Values estimated by a neural network for materials that may not exist.

formula & symmetry & case & method & remark & result \\
\hline
melt-quenched amorphous SiSeS (atomic ratio Si:Se:S = 31:34:35) & - & - & ML-r2SCAN+rVV10 & a learned potential made the glass & mass density ρ$_{m}$ 2.6 g/cm^3 \\
orthorhombic Ca2CdNP & Cmc21, no. 36 & - & ML-r2SCAN+rVV10 & - & hole mass 0.5 m_e \\
YTaO$_{4}$ & I4$_{1}$/a & - & ML-r2SCANh & - & static dielectric constant κ 19 \\
PbHf3Si4O16 & P-4m2 & - & ML-r2SCAN & - & isotopically pure average lattice thermal conductivity at room temperature (r2SCAN, BTE) 12 W m-1 K-1 \\
Cs$_{6}$Mg$_{9}$AlCuTe$_{14}$ & Pm & - & ML-r2SCAN+rVV10 & - & static dielectric constant κ 9 \\
melt-quenched amorphous La–Si–Al–O–N (21.4 at.% La, 18.4 at.% Si, 3 at.% Al, 25.2 at.% O and 32.1 at.% N) & - & - & ML-r2SCAN+rVV10 & a learned potential made the glass & tensile modulus 102 GPa \\
tetragonal ZrSiO$_{4}$(100) covered by trigonal SrMg$_{2}$As$_{2}$(0001) & - & - & ML-r2SCAN+rVV10 with HSE06 band edges & - & VBO (film relative to the substrate) 4.5 eV \\
ordered PtAl$_{1.75}$Ga$_{0.25}$ & P$\bar{1}$ & - & ML-r2SCAN & - & plasma energy ħω_p 5.1 eV \\
Lu$_{2}$ZrWRu$_{4}$ & R$\bar{3}$m & - & ML-r2SCAN & - & plasma energy ħω_p 3.7 eV \\
Pt$_{5}$Ga$_{3}$–6H-SiC(000$\bar{1}$) interface & - & - & ML-r2SCAN with HSE06 band edges & this method failed a lab check & n-type barrier height 0.9 eV \\
Cu$_{10}$Te$_{4}$S$_{13}$ & Cm & interstitial O atom, in the growth that favours it most & ML-r2SCAN with HSE06 band edges & further charges may be stable & defect formation energy with E$_{F}$ halfway between the VBM and CBM 1.2 eV \\
MnIn2Ir10Pt2Rh20 & R3m & - & ML-r2SCAN & - & plasma energy ħω_p 4.2 eV \\
PtGe2 on Si(001), with segregated Ti & - & - & ML-r2SCAN with HSE06 band edges & this method failed a lab check & n-type barrier height 0.5 eV \\
BiMgSiS$_{4}$ & P4/nnc & - & ML-r2SCAN & - & E$_{form}$ -0.9 eV atom⁻¹ \\
Y(0001) contact to 1L WSe$_{2}$ & - & - & ML-r2SCAN+rVV10 with HSE06 band edges & this method failed a lab check & n-type barrier height 0.7 eV \\
Sc$_{2}$AgZn$_{6}$ (11$\bar{2}$0) surface & P6/mmm & - & ML-r2SCAN & - & work function 4.3 eV \\
Hf4Zr2AgPb2 & P3m1 & - & ML-r2SCAN & - & plasma energy ħω_p 2.6 eV \\
Pm-3m CsBr(100) on P63/mmc LiO(0001) & - & - & ML-r2SCAN+rVV10 with HSE06 band edges & - & VBO (film relative to the substrate) -1.6 eV \\
film of trigonal Te(10$\bar{1}$0) on orthorhombic Ba$_{2}$ZnAs$_{2}$(010), coincidence cell 2 & - & - & ML-r2SCAN+rVV10 & this method failed a lab check & work of separation 0.7 J/m^2 \\
monoclinic MnC5N4O2 & C2/m, no. 12 & - & ML-r2SCAN+rVV10 and HSE06 & - & ε$_{inf}$ 2.6 \\
RbGaSnF$_{6}$ & C2/m & - & ML-r2SCAN & - & isotopically pure average lattice thermal conductivity at room temperature (r2SCAN, BTE) 0.8 W m-1 K-1 \\
In$_{0.75}$Al$_{0.25}$As$_{0.1875}$P$_{0.8125}$/Ge, pseudomorphic on InP(001) & - & - & ML-HSE06 with spin–orbit coupling & this method failed a lab check & CBO (second layer relative to the first layer) -0.4 eV \\
RhUO3 & Pnma & - & ML-r2SCAN & - & plasma energy ħω_p 1.1 eV \\
Tl(10$\bar{1}$0) contact to 1L WSSe (Se side down) & - & - & ML-r2SCAN+rVV10 & - & unrelaxed interfacial cleavage energy 0.4 J/m^2 \\
BiIn$_{2}$Te$_{4}$ & P4/nnc & - & ML-HSE06 & - & ε$_{inf}$ 10 \\
Hg2GeO4 & Fddd & Li on Hg's site & ML-HSE06 & further charges may be stable & trap level E$_{t}$ − E$_{v}$ (-1/0) 0.7 eV \\
Sr$_{2}$PtSi$_{2}$ & C2/m & - & ML-r2SCAN & - & plasma energy ħω_p 3.0 eV \\
Al5In2Ga & I4/mcm & (001) surface & ML-r2SCAN & - & surface energy per unit area 0.6 J/m^2 \\
InV & Immm & - & ML-r2SCAN & - & ρ(300 K) 56 micro-ohm cm \\
La$_{2}$Ag$_{2}$O$_{2}$TeSe & P4mm & Te vacancy, in the growth that favours it most & ML-r2SCAN with HSE06 band edges & further charges may be stable & defect formation energy with E$_{F}$ halfway between the VBM and CBM 1.6 eV \\
Al$_{2}$MoO$_{5}$ & P2$_{1}$/c & O vacancy & ML-HSE06 & further charges may be stable & trap level E$_{t}$ − E$_{v}$ (-1/0) 2.0 eV \\
La6Ge3I5 & C2/m & - & ML-HSE06 & - & predicted bandgap 0.0 eV \\